These calculated values have been blurred a little, so none is exact

When Ti migration by the interstitial mechanism in HfO2 [Pca21] (polar orthorhombic, charge +4) is calculated with approximate DFT-r2SCAN, the Em along [0 0 1] is 2.39 eV.